Surrogate-model predictions

Formula, Functional, Remark, Result
B2 VTc(111)/rhombohedral Bi4Te3(10-14) interface, estimated r²SCAN+rVV10, this method failed a lab check: work of separation, work of separation (WoS) 3.09 J/m2
cubic iron(110)/orthorhombic Ti6Ge5(110) interface, estimated r²SCAN+rVV10, -, work of separation (WoS) 4.4 J/m2
tetragonal tungsten disilicide (001)/face-centered cubic silver(110) interface, estimated r²SCAN+rVV10, -, work of separation (WoS) 2.26 J/m2
hexagonal vanadium aluminum carbide (0001)/α-AlAsO4(0001) interface, estimated r²SCAN+rVV10, this method failed a lab check: work of separation, work of separation (WoS) 3.42 J/m2
tetragonal silver aluminum sulfide (101)/orthorhombic potassium aurate (010) interface, estimated r²SCAN+rVV10, -, work of separation (WoS) 0.36 J/m2
calcium tungstate (112) (scheelite type)/antimony(0001) interface, estimated r²SCAN+rVV10, this method failed a lab check: a work of adhesion's change between two substrates, interfacial cleavage energy 0.33 J/m2
Cmcm Y3Ge4(001) on P21/m ZrTe3(001), estimated r²SCAN+rVV10, -, work of separation (WoS) 1.05 J/m2
orthorhombic SrSn(010)/trigonal Ni2In3(0001) interface, estimated r²SCAN+rVV10, -, work of separation (WoS) 1.1 J/m2
tetragonal Ir3Si(101)/tetragonal Nb3B2(100) interface, estimated r²SCAN+rVV10, -, work of separation (WoS) 5.43 J/m2
chalcopyrite-type CuPN2(100)/orthorhombic LiC(101) interface, estimated r²SCAN+rVV10, -, work of separation (WoS) 1.33 J/m2
alumina(100) (β-gallia structure)/sodium(110) interface, estimated r²SCAN+rVV10, this method failed a lab check: a work of adhesion's change between two substrates, interfacial cleavage energy 0.42 J/m2
monoclinic yttrium tantalate (001)/rhombohedral ZnPtF6(01-12) interface, estimated r²SCAN+rVV10, -, work of separation (WoS) 1.08 J/m2
tetragonal dihafnium silicide (211)/α-Th(111) interface, estimated r²SCAN+rVV10, -, work of separation (WoS) 2.75 J/m2
α-Al(110)/orthorhombic distrontium germanide (001) interface, estimated r²SCAN+rVV10, this method failed a lab check: work of separation, work of separation (WoS) 1.17 J/m2
I4/mcm CoSn2(101) on Fm-3m TaC(100), estimated r²SCAN+rVV10, -, work of separation (WoS) 1.44 J/m2
NaCl-type holmium monosulfide (100)/orthorhombic InGaN2(010) [wurtzite (10-10)] interface, estimated r²SCAN+rVV10, this method failed a lab check: work of separation, work of separation (WoS) 1.87 J/m2